Estimates from a network trained on simulations for real and hypothetical materials (not first-principles results)

At the ML-r²SCAN level, Zn₂MgC₃O₉ (space group No. 159) shows a high-frequency dielectric constant ε_∞ (r2SCAN) of 2.97.

According to ML-r²SCAN, lanthanum bismuth technetium oxide (LaBiTc₂O₁₀) (space group No. 7) has a high-frequency dielectric constant of 4.05.

According to ML-r²SCAN, rubidium yttrium sulfide (RbYS₂) (space group No. 227) has a high-frequency dielectric constant ε_∞ (r2SCAN) of 4.51.

According to ML-r2SCANh, ScNbO4 (space group I41/a) has a high-frequency dielectric constant of 4.88.

According to ML-HSE, Sr₂FeO₆H₆ (space group No. 14) has a high-frequency dielectric constant of 2.91.

At the ML-r2SCAN and r2SCAN+rVV10 level, GaAl₂AsP₂ (space group No. 62) shows a high-frequency dielectric constant of 8.4.

At the ML-HSE level, LiGaSiTe4 (space group I-4) shows a high-frequency dielectric constant of 7.20.

According to ML-HSE, iron aluminum rhodium oxide (FeAlRh₂O₆) (space group No. 187) has a high-frequency dielectric constant of 6.34.

At the ML-HSE level, lithium zirconium titanium oxide (Li₄ZrTiO₆) (space group No. 5) shows a high-frequency dielectric constant of 3.83.

At the ML-HSE level, TiO₅Se (space group No. 62) shows a high-frequency dielectric constant of 3.58.

According to ML-HSE, cesium holmium fluoride (Cs₂HoF₅) (space group No. 62) has a high-frequency dielectric constant of 2.21.

According to ML-r²SCAN, WVScBa₂O₂₇ (space group No. 2) has a high-frequency dielectric constant ε_∞ (r2SCAN) of 3.33.

At the ML-HSE level, Al₄Be₅Te₄S₇ (space group No. 44) shows a high-frequency dielectric constant of 5.65.

According to ML-HSE, strontium lanthanum scandium sulfide (Sr₃LaScS₆) (space group No. 141) has a high-frequency dielectric constant of 5.06.

At the ML-HSE06, on the structure from r2SCAN level, RaHf(BO3)2 (space group R-3c) shows a HSE06 electronic dielectric constant of 3.07.

According to ML-r²SCAN, cubic magnesium metasilicate perovskite has a high-frequency dielectric constant of 3.55.

At the ML-r2SCAN and r2SCAN+rVV10 level, Cs3KNb3VO12 (space group P-4) shows a high-frequency dielectric constant of 3.30.

At the ML-HSE level, potassium scandium uranium telluride (K₃Sc₂UTe₆) (space group No. 12) shows a high-frequency dielectric constant of 6.77.

At the ML-r²SCAN level, SbTeAsSeS (space group No. 12) shows a high-frequency dielectric constant ε_∞ (r2SCAN) of 18.1.

According to ML-r²SCAN, CdZn₈Te₃Se₅O (space group No. 215) has a high-frequency dielectric constant ε_∞ (r2SCAN) of 7.13.

At the ML-r²SCAN level, Te₈AuTl₆In₅ (space group No. 148) shows a high-frequency dielectric constant ε_∞ (r2SCAN) of 14.9.

At the ML-HSE level, MnBa₂Te₄O₁₀Cl₂ (space group No. 2) shows a high-frequency dielectric constant of 3.57.

At the ML-HSE level, WRaNF₅ (space group No. 31) shows a high-frequency dielectric constant of 2.60.

At the ML-r2SCAN and r2SCAN+rVV10 level, YIn9As2Se10S (space group P21/c) shows a high-frequency dielectric constant of 7.87.